Predictions of a model fitted to DFT for known or invented materials (not simulated directly)

ML-r2SCAN predicts that a-Hf0.65Sr0.27Se0.08 (remark: a learned potential made the glass) has a static k value of 15.6.
ML-r2SCAN gives a-Sn0.58Al0.35Zn0.07O1.755 (remark: a learned potential made the glass) a static k value of 12.8.
ML-r2SCAN predicts that a-Ga0.43Sn0.42Ti0.15O1.785 (remark: a learned potential made the glass) has a static k value of 14.4.
ML-r2SCAN gives amorphous C38Si35H19B8 at 2.181 g/cm³ (remark: a learned potential made the glass) a static k value of 8.8.
ML-r2SCAN predicts that amorphous Si68Al17Ge15 oxynitride with 50% N (remark: a learned potential made the glass) has a static k value of 7.40.
ML-r2SCAN gives a-Ta0.76Y0.24O2.26 (remark: a learned potential made the glass) a static k value of 18.7.
ML-r2SCAN predicts that amorphous Mg54Sc27Hf19 oxide (remark: a learned potential made the glass) has a static k value of 15.3.
ML-r2SCAN predicts that a-Zn0.72Sn0.28O1.28 (remark: a learned potential made the glass) has a static k value of 14.1.
ML-r2SCAN gives a-Ti0.69La0.31O1.845 (remark: a learned potential made the glass) a static k value of 27.7.
ML-r2SCAN predicts that amorphous Bi44Te31B25 oxide (remark: a learned potential made the glass) has a static k value of 21.1.
ML-r2SCAN predicts that a-Hf0.66Al0.22Ti0.12O1.89 (remark: a learned potential made the glass) has a static k value of 17.9.
ML-r2SCAN predicts that a-HfMgOxNy (Hf:Mg = 80:20, O:N = 89:11) (remark: a learned potential made the glass) has a static k value of 19.2.
ML-r2SCAN predicts that amorphous Ga28Sb7Se65 (remark: a learned potential made the glass) has a static k value of 14.3.
ML-r2SCAN gives a-Cu0.22Ni0.15B0.3H0.33 (mass density 2.002 g cm⁻³) (remark: a learned potential made the glass) a static k value of 13.3.
ML-r2SCAN gives amorphous Si70Ti12Fe12B6 oxide (remark: a learned potential made the glass) a static k value of 5.05.
ML-r2SCAN predicts that a-Si0.58Ti0.18Hf0.15Al0.09O1.955 (remark: a learned potential made the glass) has a static k value of 7.15.
ML-r2SCAN gives amorphous As30Te70 (remark: a learned potential made the glass) a static k value of 29.6.
ML-r2SCAN gives a-Ga0.33Ge0.3Zn0.21W0.16O1.785 (remark: a learned potential made the glass) a static k value of 9.8.
ML-r2SCAN gives a-Al0.48W0.31Hf0.21O2.07 (remark: a learned potential made the glass) a static k value of 10.3.
ML-r2SCAN predicts that melt-quenched amorphous Al₂O₃-B₂O₃-Na₂O-TiO₂ (30.5 mol% B₂O₃, 10.5 mol% Na₂O and 9.5 mol% TiO₂, balance Al₂O₃) (remark: a learned potential made the glass) has a static k value of 6.68.
ML-r2SCAN gives a-In0.48Ge0.21S0.31 (remark: a learned potential made the glass) a static k value of 26.2.
ML-r2SCAN predicts that a-Ge0.17Se0.29S0.54 (remark: a learned potential made the glass) has a static k value of 5.91.
ML-r2SCAN gives a-Sb0.21Se0.2S0.59 (remark: a learned potential made the glass) a static k value of 12.6.
ML-r2SCAN gives a-Hf0.39Ta0.31Zr0.3O2.155 (remark: a learned potential made the glass) a static k value of 20.4.
ML-r2SCAN gives a-Ge0.1As0.51Se0.39 (remark: a learned potential made the glass) a static k value of 11.7.
ML-r2SCAN gives amorphous Ta54La32Hf14 oxide (remark: a learned potential made the glass) a static k value of 20.3.
ML-r2SCAN predicts that a-K0.68Hf0.32O0.98 (remark: a learned potential made the glass) has a static k value of 11.0.
ML-r2SCAN gives a-Zr0.41Nb0.35Ti0.19Bi0.05O2.15 (remark: a learned potential made the glass) a static k value of 24.6.
ML-r2SCAN predicts that a-Al0.95Nb0.05O1.55 (remark: a learned potential made the glass) has a static k value of 9.2.
ML-r2SCAN predicts that a-H-C-Si (38 at.% C and 20 at.% Si, balance H, mass density 2.321 g cm⁻³) (remark: a learned potential made the glass) has a static k value of 6.83.
ML-r2SCAN gives amorphous S73Sn18Al9 oxide (remark: a learned potential made the glass) a static k value of 6.75.
ML-r2SCAN gives a-Hf0.42Zr0.31Sn0.27O2 (remark: a learned potential made the glass) a static k value of 18.7.